Values estimated by a neural network for known or invented materials (not first-principles results):

Compound  Method  Remark  Formation energy per atom (E_form) [eV per atom]
Ca39Ti35Cu14Zn12 metallic glass  ML-r2SCAN  a learned potential made the glass  0.13
a-(TeO2)0.608(SnO2)0.361(Ga2O3)0.031  ML-r²SCAN+rVV10  a learned potential made the glass  -1.39
a-Ge13Sb32Te13Se42  ML-r²SCAN+rVV10  a learned potential made the glass  -0.11
amorphous Te62Ba31Ti7 oxide  ML-r²SCAN+rVV10  a learned potential made the glass  -1.87
a-(SiO2)0.531(Li2O)0.245(Al2O3)0.116(SrO)0.109  ML-r²SCAN+rVV10  a learned potential made the glass  -2.94
amorphous Ga11Se89  ML-r²SCAN+rVV10  a learned potential made the glass  -0.08
amorphous Ti67Zr33 oxide  ML-r²SCAN+rVV10  a learned potential made the glass  -3.43
a-Si39C37N24 (at.%, 3.084 g/cc)  ML-r²SCAN+rVV10  a learned potential made the glass  -0.18
Ni82Al18 metallic glass  ML-r2SCAN  a learned potential made the glass  -0.14
amorphous C55Sn45 oxynitride with 40% N  ML-r²SCAN+rVV10  a learned potential made the glass  -1.26
amorphous Sn58B22Ni20 oxide  ML-r²SCAN+rVV10  a learned potential made the glass  -1.86
a-(ZrO2)0.663(BaO)0.194(Ta2O5)0.086(Al2O3)0.057  ML-r²SCAN+rVV10  a learned potential made the glass  -3.49
a-(Al2O3)0.474(SrO)0.496(Y2O3)0.03  ML-r²SCAN+rVV10  a learned potential made the glass  -3.28
a-(ZnO)0.752(In2O3)0.121(Ga2O3)0.091(SnO2)0.036  ML-r²SCAN+rVV10  a learned potential made the glass  -1.68
a-(ZrO2)0.953(Al2O3)0.047  ML-r²SCAN+rVV10  a learned potential made the glass  -3.63
a-Ge69Se7S24  ML-r²SCAN+rVV10  a learned potential made the glass  0.00
amorphous C95Mo5 oxynitride with 47% N  ML-r²SCAN+rVV10  a learned potential made the glass  -1.03
amorphous Hf64Al26Sr10 oxynitride with 46% N  ML-r²SCAN+rVV10  a learned potential made the glass  -2.62
a-C84H16 (at.%, 3.004 g/cc)  ML-r²SCAN+rVV10  a learned potential made the glass  0.50
amorphous Si38N40H14O8 at 1.570 g/cm³  ML-r²SCAN+rVV10  a learned potential made the glass  -1.06
a-(SiO2)0.707(La2O3)0.105(ZrO2)0.188  ML-r²SCAN+rVV10  a learned potential made the glass  -3.24
98SiO2–2La2O3 glass (mol%)  ML-r²SCAN+rVV10  a learned potential made the glass  -3.01
a-Si54B11N35 (at.%, 2.253 g/cc)  ML-r²SCAN+rVV10  a learned potential made the glass  -0.45
a-(Nb2O5)0.527(SiO2)0.336(ZrO2)0.137  ML-r²SCAN+rVV10  a learned potential made the glass  -2.92